Values estimated by a neural network for real and hypothetical materials.

ML-DFT (r2SCAN) predicts that Zr2ScAl14Fe21S15 (space group R-3m) has a bulk modulus B of 102 GPa. ML-DFT (r2SCAN) predicts that Y$_{7}$CoSi$_{3}$B (space group P1) has a bulk modulus B of 69 GPa. ML-DFT (r2SCAN) gives intermetallic Ti$_{10}$Al$_{6}$Zn$_{3}$Cu$_{5}$ (space group Pmmm) a bulk modulus B of 123 GPa. ML-DFT (r2SCAN) gives Mn2Co2IrNiGa2 (space group P-4m2) a bulk modulus B of 188 GPa.